Estimates for ideal, clean interfaces

YIr2(100)/ScRh3(100) interface by ML-estimated r2SCAN+rVV10 -> interfacial work of separation 4.51 J m-2
nickel germanide (011)/bismuth oxyfluoride (001) interface by ML-estimated r2SCAN+rVV10 (remark: this method failed a lab check: work of separation) -> interfacial work of separation 0.44 J m-2
TaIr3(111)/PrMg(100) interface by ML-estimated r2SCAN+rVV10 -> interfacial work of separation 3.52 J m-2
Pt3Ge2(100)/zirconium monogermanide (001) interface by ML-estimated r2SCAN+rVV10 -> interfacial work of separation 3 J m-2
magnesium fluoride (101)/rhombohedral lanthanum aluminate (0001) interface by ML-estimated r2SCAN+rVV10 -> interfacial work of separation 1.41 J m-2
magnesium aluminate (100)/silver gallium sulfide (101) interface by ML-estimated r2SCAN+rVV10 -> interfacial work of separation 1.72 J m-2
PdCu3(111)/molybdenum diselenide (0001) interface by ML-estimated r2SCAN+rVV10 (remark: this method failed a lab check: work of separation) -> interfacial work of separation 1.01 J m-2
C2/m NbSb2(001) on P42/mnm MoO2(100) by ML-estimated r2SCAN+rVV10 -> interfacial work of separation 2.37 J m-2
titanium nitride (100)/platinum ditelluride (0001) interface by ML-estimated r2SCAN+rVV10 -> interfacial work of separation 0.77 J m-2
titanium diselenide (0001)/ruthenium aluminide (111) interface by ML-estimated r2SCAN+rVV10 -> interfacial work of separation 2.06 J m-2
silver(110)/silver selenate (111) interface by ML-estimated r2SCAN+rVV10 (remark: this method failed a lab check: work of separation) -> interfacial work of separation 1.33 J m-2
palladium diarsenide (110)/lanthanum lutetium oxide (100) interface by ML-estimated r2SCAN+rVV10 (remark: this method failed a lab check: work of separation) -> interfacial work of separation 1.13 J m-2
I41/amd Sn(100) on P-6m2 WN(10-10) by ML-estimated r2SCAN+rVV10 -> interfacial work of separation 0.8 J m-2
cubic cadmium sulfide (110)/AlInP2(112) [zincblende (110)] interface by ML-estimated r2SCAN+rVV10 -> interfacial work of separation 1.64 J m-2
YPt3(100)/NbIr3(111) interface by ML-estimated r2SCAN+rVV10 -> interfacial work of separation 4.6 J m-2
Pnma GaO2H(100) on R3m GeTe(11-20) by ML-estimated r2SCAN+rVV10 -> interfacial work of separation 0.43 J m-2
Ta2AlC(0001)/LaGa2(0001) interface by ML-estimated r2SCAN+rVV10 -> interfacial work of separation 3.93 J m-2
Ti2GaN(0001)/TiPtGe(110) interface by ML-estimated r2SCAN+rVV10 (remark: this method failed a lab check: work of separation) -> interfacial work of separation 4.4 J m-2
magnesium diboride (10-10)/Mg2PN3(100) interface by ML-estimated r2SCAN+rVV10 (remark: this method failed a lab check: work of separation) -> interfacial work of separation 2.8 J m-2
Y3Ge5(011)/orthorhombic barium titanate (100) interface by ML-estimated r2SCAN+rVV10 (remark: this method failed a lab check: work of separation) -> interfacial work of separation 1.95 J m-2
I41md NbP(101) on P63mc CdS(10-10) by ML-estimated r2SCAN+rVV10 (remark: this method failed a lab check: work of separation) -> interfacial work of separation 1.44 J m-2
Be(0001) on Ta2C(01−11) (anti-CdI2 structure) by ML-estimated r2SCAN+rVV10 (remark: this method has passed no lab check, and failed one on pairs that react) -> interfacial work of separation 3.69 J m-2
hafnium dihydride (112)/cubic cadmium sulfide (110) interface by ML-estimated r2SCAN+rVV10 (remark: this method failed a lab check: work of separation) -> interfacial work of separation 1.44 J m-2
hafnium(0001) on top of tantalum hemicarbide (0001) by ML-estimated r2SCAN+rVV10 (remark: this method has passed no lab check, and failed one on pairs that react) -> interfacial work of separation 4.77 J m-2
nickel disilicide (111)/tantalum ditelluride (20-1) interface by ML-estimated r2SCAN+rVV10 -> interfacial work of separation 0.71 J m-2
magnesium germanium arsenide (001)/Ba4As2O(001) interface by ML-estimated r2SCAN+rVV10 -> interfacial work of separation 1.12 J m-2
lutetium oxide (110)/phosphorus pentoxide (100) interface by ML-estimated r2SCAN+rVV10 -> interfacial work of separation 0.62 J m-2
nickel diantimonide (010)/lanthanum copper oxyselenide (101) interface by ML-estimated r2SCAN+rVV10 (remark: this method failed a lab check: work of separation) -> interfacial work of separation 0.69 J m-2
I4/mmm VNi3(112) on Fddd RuGa2(010) by ML-estimated r2SCAN+rVV10 (remark: this method failed a lab check: work of separation) -> interfacial work of separation 3.89 J m-2
Rh(001) on ZrSi2(001) (C49 structure) by ML-estimated r2SCAN+rVV10 (remark: this method has passed no lab check, and failed one on pairs that react) -> interfacial work of separation 4.83 J m-2
cubic cadmium sulfide (100)/calcium hydride bromide (001) interface by ML-estimated r2SCAN+rVV10 -> interfacial work of separation 0.21 J m-2
hafnium(0001) on top of ditantalum silicide (112) by ML-estimated r2SCAN+rVV10 (remark: this method has passed no lab check, and failed one on pairs that react) -> interfacial work of separation 4.31 J m-2